Task: estimate the ML-r²SCAN+U result for Ca2AgZn2V2O12As (I4_1/acd, No. 142).
Answer: predicted direct band gap 2.48 eV

Q: What does ML-r²SCAN+SOC give for Sr2BNbN4 (Pmn2_1, No. 31)?
A: The band gap Eg including spin-orbit coupling (r2SCAN) is 2.32 eV.

Task: estimate the ML-r²SCAN result for InRh4Si3 (Pm, No. 6).
Answer: spectral width of the indefinite-permittivity range 0.133 eV

Task: estimate the ML-r²SCAN result for Au3VHf4 (P4/mmm, No. 123).
Answer: net spin moment 0.001 μ_B/atom

Q: What does ML-r²SCAN give for Ga15InNb48 (P1, No. 1)?
A: The mean atomic volume is 17.4 Å³ per atom.

Q: What does ML-r²SCAN+SOC give for ZrCr2ZnSe6 (P31m, No. 157)?
A: The k-linear spin-splitting coefficient of the valence band is 0.1020 eV Å.

Task: estimate the ML-r²SCAN shifted to the HSE06 gap result for rubidium indium molybdate (P-3m1, No. 164).
Answer: direct absorption onset at α = 10 μm⁻¹ 5.85 eV

Task: estimate the ML-r²SCAN+rVV10 shifted to the HSE06 gap result for RuRb2Cl5F (Pccn, No. 56).
Answer: RI at 589 nm 1.93